Estimated by a model fitted to DFT

orthorhombic SiSe<sub>2</sub> (010) covered by cubic CdS (110)
functional: estimated r2SCAN+rVV10
work of separation per unit area: 0.19 J m⁻²

cubic YPo (100) covered by hexagonal PtSb (10-11)
functional: estimated r2SCAN+rVV10
work of separation per unit area: 1.97 J m⁻²

P63/mmc Os(10-10) on F-43m CdTe(110)
functional: estimated r2SCAN+rVV10
remark: this method failed a lab check: work of separation
work of separation per unit area: 1.76 J m⁻²

FeB-type TiB (101) covered by tetragonal TaP (101)
functional: estimated r2SCAN+rVV10
work of separation per unit area: 4.31 J m⁻²

trigonal SrMg<sub>2</sub>Sb<sub>2</sub> (0001) covered by cubic SiC<sub>2</sub>N<sub>4</sub> (111)
functional: estimated r2SCAN+rVV10
work of separation per unit area: 1.08 J m⁻²

Pnma SrSnO3(010) on Fm-3m LiBr(100)
functional: estimated r2SCAN+rVV10
work of separation per unit area: 1.11 J m⁻²

trigonal Zr<sub>5</sub>Te<sub>6</sub> (10-11) covered by tetragonal FePt (001)
functional: estimated r2SCAN+rVV10
work of separation per unit area: 2.24 J m⁻²

trigonal CaO<sub>2</sub>H<sub>2</sub> (0001) covered by orthorhombic YSi (111)
functional: estimated r2SCAN+rVV10
remark: this method failed a lab check: work of separation
work of separation per unit area: 0.65 J m⁻²

trigonal CaMg<sub>2</sub>N<sub>2</sub> (0001) covered by hexagonal Tc (0001)
functional: estimated r2SCAN+rVV10
remark: this method failed a lab check: work of separation
work of separation per unit area: 2.01 J m⁻²

cubic LaRh<sub>2</sub> (100) covered by CsCl-type ErMg (100)
functional: estimated r2SCAN+rVV10
work of separation per unit area: 3.36 J m⁻²

C2/m TaSb2(10-1) on Pm-3m NdHg(111)
functional: estimated r2SCAN+rVV10
work of separation per unit area: 2.02 J m⁻²

trigonal MgCl<sub>2</sub> (0001) covered by cubic LaH<sub>2</sub> (111)
functional: estimated r2SCAN+rVV10
remark: this method failed a lab check: work of separation
work of separation per unit area: 0.25 J m⁻²

rhombohedral Cs<sub>2</sub>O (0001) covered by cubic K<sub>2</sub>Pt (110)
functional: estimated r2SCAN+rVV10
work of separation per unit area: 0.26 J m⁻²

CoAl (110) deposited on Y<sub>2</sub>SiO<sub>5</sub> (001)
functional: estimated r2SCAN+rVV10
remark: this method failed a lab check: a work of adhesion's change between two substrates
interface separation energy: 1.13 J m⁻²

Re(0001) on Li2O(110) (antifluorite structure)
functional: estimated r2SCAN+rVV10
remark: this method failed a lab check: a work of adhesion's change between two substrates
interface separation energy: 1.43 J m⁻²

face-centered cubic Pt (100) covered by tetragonal NbAs (101)
functional: estimated r2SCAN+rVV10
work of separation per unit area: 4.34 J m⁻²

tetragonal NbPd<sub>3</sub> (101) covered by orthorhombic TiSi (001)
functional: estimated r2SCAN+rVV10
work of separation per unit area: 3.9 J m⁻²

polar orthorhombic ZrO<sub>2</sub> (100) covered by body-centered cubic Li (110)
functional: estimated r2SCAN+rVV10
remark: this method failed a lab check: work of separation
work of separation per unit area: 1.48 J m⁻²

cubic Sc<sub>3</sub>InN (110) covered by body-centered cubic V (110)
functional: estimated r2SCAN+rVV10
work of separation per unit area: 2.36 J m⁻²

triclinic HfZrO<sub>4</sub> (001) [baddeleyite (001)] covered by cubic La (100)
functional: estimated r2SCAN+rVV10
remark: this method failed a lab check: work of separation
work of separation per unit area: 2.43 J m⁻²

P63/mmc ZrNi3(10-11) on Pmmn Cu3Al(001)
functional: estimated r2SCAN+rVV10
work of separation per unit area: 4.06 J m⁻²

tetragonal ZnF<sub>2</sub> (110) covered by β-Ta<sub>2</sub>N (10-10)
functional: estimated r2SCAN+rVV10
remark: this method failed a lab check: work of separation
work of separation per unit area: 1.95 J m⁻²

hexagonal CdS (11-20) covered by hexagonal Co (0001)
functional: estimated r2SCAN+rVV10
remark: this method failed a lab check: work of separation
work of separation per unit area: 1.57 J m⁻²

P4/mcc NbTe4(100) on P-3m1 SnSe2(0001)
functional: estimated r2SCAN+rVV10
remark: this method failed a lab check: work of separation
work of separation per unit area: 0.27 J m⁻²